Surrogate-model predictions

When tetragonal Ti<sub>2</sub>N(110) on top of tetragonal Ti<sub>5</sub>Si<sub>4</sub>(100) is calculated with surrogate r²SCAN+rVV10, the interface separation energy is 3.85 J m⁻². We ran surrogate r²SCAN+rVV10 on tetragonal SrMoO<sub>4</sub>(001) on top of orthorhombic ZnGeN<sub>2</sub>(010) and found that its interface separation energy is 1.62 J m⁻². We ran surrogate r²SCAN+rVV10 on cubic CsBr(110) on top of cubic SrF<sub>2</sub>(110) and found that its interface separation energy is 0.67 J m⁻². When Fm-3m HfO2(110) on Fd-3m C(110) is calculated with surrogate r²SCAN+rVV10, the interface separation energy is 1.59 J m⁻². When tetragonal CrO<sub>2</sub>(110) on top of orthorhombic VB(001) is calculated with surrogate r²SCAN+rVV10, the interface separation energy is 3.37 J m⁻². When cubic LuMg(100) on top of hexagonal Ta<sub>5</sub>N<sub>6</sub>(10-10) is calculated with surrogate r²SCAN+rVV10, the interface separation energy is 5 J m⁻². When tetragonal ZrSiS(001) on top of rhombohedral Y<sub>2</sub>C(0001) is calculated with surrogate r²SCAN+rVV10, the interface separation energy is 2.24 J m⁻². When body-centered cubic Na(110) on top of cubic Laves phase MgCu<sub>2</sub>(100) is calculated with surrogate r²SCAN+rVV10, the interface separation energy is 1.32 J m⁻². When monoclinic MoO<sub>2</sub>(010) on top of tetragonal NbTe<sub>4</sub>(111) is calculated with surrogate r²SCAN+rVV10, the interface separation energy is 0.59 J m⁻². When Fm-3m TiC(100) on P2/c InNbO4(11-1) is calculated with surrogate r²SCAN+rVV10 (remark: this method failed a lab check: work of separation), the interface separation energy is 1.27 J m⁻². When orthorhombic TiSi(210) on top of orthorhombic RuSb<sub>2</sub>(101) is calculated with surrogate r²SCAN+rVV10 (remark: this method failed a lab check: work of separation), the interface separation energy is 2.29 J m⁻². We ran surrogate r²SCAN+rVV10 on hexagonal Pt<sub>2</sub>Ge(11-21) on top of cubic Sc<sub>3</sub>InN(110) and found that its interface separation energy is 3.29 J m⁻².